Machine-learning estimates, not calculations

## Tl (0001)–In2O3 (01−12) (corundum structure) interface
surrogate r2SCAN+rVV10 results
remark: this method failed a lab check: a work of adhesion's change between two substrates
interface separation energy: 0.92 J/m²

## rhombohedral LaCuO3 (01-12)/cubic Ni (100)
surrogate r2SCAN+rVV10 results
work of separation per unit area: 3.76 J/m²

## cubic AlSb (110)/trigonal MgCl2 (0001)
surrogate r2SCAN+rVV10 results
work of separation per unit area: 0.14 J/m²

## cubic NdMg2 (111)/cubic Au (111)
surrogate r2SCAN+rVV10 results
work of separation per unit area: 2.79 J/m²

## P-6m2 WC(10-11) on P63/mmc Ti2AlN(0001)
surrogate r2SCAN+rVV10 results
work of separation per unit area: 5.02 J/m²

## tetragonal InGaP2 (001) [zincblende (100)]/monoclinic Ba2ZnO3 (001)
surrogate r2SCAN+rVV10 results
work of separation per unit area: 1.03 J/m²

## P21/c Pd7Se2(100) on P63mc ZnO(10-10)
surrogate r2SCAN+rVV10 results
remark: this method failed a lab check: work of separation
work of separation per unit area: 1.38 J/m²

## P63/mmc Hf2S(10-12) on P63/mmc La(0001)
surrogate r2SCAN+rVV10 results
work of separation per unit area: 2.49 J/m²

## cubic YPt3 (110)/tetragonal BaWO4 (001)
surrogate r2SCAN+rVV10 results
remark: this method failed a lab check: work of separation
work of separation per unit area: 1.06 J/m²

## hexagonal VB2 (10-11)/hexagonal Nb2AlC (0001)
surrogate r2SCAN+rVV10 results
work of separation per unit area: 5.03 J/m²

## SiC (110) [F-43m]/orthorhombic PbCl2 (001)
surrogate r2SCAN+rVV10 results
work of separation per unit area: 0.88 J/m²

## Ce(111) on TiO2(100) (rutile structure)
surrogate r2SCAN+rVV10 results
remark: this method failed a lab check: a work of adhesion's change between two substrates
interface separation energy: 2.3 J/m²

## orthorhombic MoO3 (100)/rhombohedral KTbS2 (10-14)
surrogate r2SCAN+rVV10 results
work of separation per unit area: 0.44 J/m²

## Fd-3m NdMg2(111) on F-43m BP(111)B
surrogate r2SCAN+rVV10 results
remark: this method failed a lab check: work of separation
work of separation per unit area: 2.87 J/m²

## Ce (111)–YOF (0001) (rhombohedral oxyfluoride type) interface
surrogate r2SCAN+rVV10 results
remark: this method failed a lab check: a work of adhesion's change between two substrates
interface separation energy: 0.8 J/m²

## P42/mnm IrO2(110) on P213 CoSi(110)
surrogate r2SCAN+rVV10 results
work of separation per unit area: 2.96 J/m²